1. PbSO4 (P21/c, monoclinic): ML-DFT (r2SCAN) hole Frohlich coupling 7.9
2. ordered BaTe0.75S0.25 (P21/c, monoclinic): ML-r2SCAN+rVV10 and r2SCAN hole Frohlich coupling 2.34
3. SrCaCdSb2 (Cmc21): ML-r2SCAN+rVV10 and r2SCAN hole Frohlich coupling 0.60
4. ScAlN2 (Pna21): ML-DFT (r2SCAN) hole Frohlich coupling 1.80
5. GaSnO3 (P-31m, trigonal): ML-DFT (r2SCAN) hole Frohlich coupling 2.00
6. BaSnF6 (Cmme, orthorhombic): ML-DFT (r2SCAN) hole Frohlich coupling 16.7
7. Ni2IrW5O16 (Pca21): ML-DFT (r2SCAN) hole Frohlich coupling 2.16
8. Cu2TiO4 (P21/c): ML-DFT (r2SCAN) hole Frohlich coupling 3.02
9. Ba2Ti3Se2S12 (Fdd2): ML-DFT (r2SCAN) hole Frohlich coupling 2.32
10. BaCuLaTeSe2 (Cmcm): ML-r2SCAN+rVV10 and r2SCAN hole Frohlich coupling 1.83
11. Na12Ca6Sn3B2Sb2P12 (I-4m2): ML-r2SCAN+rVV10 and r2SCAN hole Frohlich coupling 1.44
12. TlBiS2 (P63/mmc): ML-DFT (r2SCAN) hole Frohlich coupling 0.84
13. Sc6Mo3WN14 (P63/mmc, hexagonal): ML-DFT (r2SCAN) hole Frohlich coupling 1.21
14. HfTa3O6 (R-3): ML-DFT (r2SCAN) hole Frohlich coupling 2.07
15. NaLiAlGaS4 (P-1): ML-DFT (r2SCAN) hole Frohlich coupling 3.02
16. Na2FeS4 (I-42m, tetragonal): ML-r2SCAN+rVV10 and r2SCAN hole Frohlich coupling 2.87
17. Li2TlBi3S6 (C2/m, monoclinic): ML-DFT (r2SCAN) hole Frohlich coupling 1.38
18. La2NdTa3O12 (Pnma, orthorhombic): ML-DFT (r2SCAN) hole Frohlich coupling 5.3
19. MgCdSi2As4 (I-4, tetragonal): ML-DFT (r2SCAN) hole Frohlich coupling 0.215
20. SbGa3Se4 (P63mc, hexagonal): ML-r2SCAN+rVV10 and r2SCAN hole Frohlich coupling 0.61
21. AgGaTeSe (Cc, monoclinic): ML-r2SCAN+rVV10 and r2SCAN hole Frohlich coupling 0.317
22. Cu6TaRhTe8 (P-4m2): ML-r2SCAN+rVV10 and r2SCAN hole Frohlich coupling 0.104
23. RbPrZnTe3 (Cmcm): ML-r2SCAN+rVV10 and r2SCAN hole Frohlich coupling 1.68
24. ScSbTe3 (R3m, rhombohedral): ML-r2SCAN+rVV10 and r2SCAN hole Frohlich coupling 0.70
25. CaZnCr2Te2O12F4 (Cm): ML-r2SCAN+rVV10 and r2SCAN hole Frohlich coupling 7.0
26. K2Te2 (P-62m, hexagonal): ML-r2SCAN+rVV10 and r2SCAN hole Frohlich coupling 2.64
27. MgZnSi2As4 (I-4): ML-DFT (r2SCAN) hole Frohlich coupling 0.192
28. Mg2GeSiAs4 (I-4, tetragonal): ML-r2SCAN+rVV10 and r2SCAN hole Frohlich coupling 0.221
29. Zn6Re2Si6Sb3P15 (P1): ML-r2SCAN+rVV10 and r2SCAN hole Frohlich coupling 0.210
30. Li4GeH6PtF6 (P21/c, monoclinic): ML-DFT (r2SCAN) hole Frohlich coupling 8.2
31. Ba2OS (Pmmn, orthorhombic): ML-DFT (r2SCAN) hole Frohlich coupling 4.3
32. BeZnSi2As4 (I-4, tetragonal): ML-DFT (r2SCAN) hole Frohlich coupling 0.119